Values estimated by a neural network

Task: estimate the ML-r2SCAN+rVV10 result for P6/mmm LaZn5(10-10) on Ibam Na3AgO2(001) (remark: this method failed a lab check).
Answer: work of separation 1.76 J/m²

Q: What does ML-r2SCAN+rVV10 give for a tetragonal Sr₂ZnN₂(001)/tetragonal tungsten trioxide (001) stack (remark: this method failed a lab check)?
A: The work of separation is 1.17 J/m².

Task: estimate the ML-r2SCAN+rVV10 result for a cubic TiIr₃(110)/orthorhombic barium germanate (001) stack (remark: this method failed a lab check).
Answer: work of separation 1.41 J/m²

Task: estimate the ML-r2SCAN+rVV10 result for a rhombohedral Ba₂NF(01-12)/monoclinic gadolinium tantalate (010) stack, fit 2 (remark: this method failed a lab check).
Answer: work of separation 0.49 J/m²

Task: estimate the ML-r2SCAN+rVV10 result for a cubic cobalt aluminide (110)/rhombohedral bismuth triiodide (01-12) stack (remark: this method failed a lab check).
Answer: work of separation 1.09 J/m²

Q: What does ML-r2SCAN+rVV10 give for P63/mmc Zr(0001) on P4/mmm Ca3BN3(110) (remark: this method failed a lab check)?
A: The work of separation is 1.92 J/m².

Q: What does ML-r2SCAN+rVV10 give for a cubic gallium phosphide (110)/rhombohedral BBO(11-20) stack (remark: this method failed a lab check)?
A: The work of separation is 0.79 J/m².

Task: estimate the ML-r2SCAN+rVV10 result for Fm-3m TaC(100) on Pbcm TlF(100) (remark: this method failed a lab check).
Answer: work of separation 0.49 J/m²

Task: estimate the ML-r2SCAN+rVV10 result for Cmcm SrSn(010) on P63/mmc Mg(0001) (remark: this method failed a lab check).
Answer: work of separation 0.77 J/m²

Task: estimate the ML-r2SCAN+rVV10 result for a monoclinic arsenic telluride (001)/monoclinic LiTa₃O₈(110) stack (remark: this method failed a lab check).
Answer: work of separation 0.25 J/m²

Task: estimate the ML-r2SCAN+rVV10 result for a cubic BaMoO₃(111)/cubic lutetium nitride (100) stack, fit 2 (remark: this method failed a lab check).
Answer: work of separation 1.89 J/m²

Task: estimate the ML-r2SCAN+rVV10 result for an orthorhombic calcium metaniobate (100)/tetragonal iridium oxide (100) stack (remark: this method failed a lab check).
Answer: work of separation 1.02 J/m²